Surrogate-model predictions

1. P4/nmm ZrSiS(001)/Fm-3m YH2(110) junction: ML-estimated r2SCAN+rVV10 work of separation 1.6 J/m²
2. P63/mmc V2GaC(0001)/R-3c IrF3(0001) junction: ML-estimated r2SCAN+rVV10 (remark: this method failed a lab check: work of separation) work of separation 4.7 J/m²
3. P4/mmm NbIr(100)/Pm-3m Ti3InN(111) junction: ML-estimated r2SCAN+rVV10 work of separation 5 J/m²
4. Fm-3m ErSb(100) on P-3m1 Co2AlSi2(01-11): ML-estimated r2SCAN+rVV10 work of separation 1.6 J/m²
5. P-3m1 Sb2Te(0001)/Pnma PtGe(101) junction: ML-estimated r2SCAN+rVV10 work of separation 1.2 J/m²
6. P63mc CdBr2(0001) [4H polytype]/R-3m CdCl2(0001) junction: ML-estimated r2SCAN+rVV10 work of separation 0.2 J/m²
7. P4/mmm FePt(001)/P-3m1 Ba5Ta4O15(0001) junction: ML-estimated r2SCAN+rVV10 (remark: this method failed a lab check: work of separation) work of separation 0.3 J/m²
8. I4/mcm Nb5Ge3(110)/Pm-3m AuZn(110) junction: ML-estimated r2SCAN+rVV10 work of separation 3.2 J/m²
9. Pm-3m Ti3AlC(110)/P-31m Ta2N(11-2-1) junction: ML-estimated r2SCAN+rVV10 work of separation 4.3 J/m²
10. Au(001)–Ti-ended Ti3SiC2(0001) interface: ML-estimated r2SCAN+rVV10 (remark: this method has passed no lab check, and failed one on pairs that react) work of separation 4.6 J/m²
11. I4/mcm TiSb2(101) on I4/mcm Hf2Ge(112): ML-estimated r2SCAN+rVV10 work of separation 2.5 J/m²
12. Fm-3m Cu(100) on Fm-3m LaMg3(100): ML-estimated r2SCAN+rVV10 work of separation 2.2 J/m²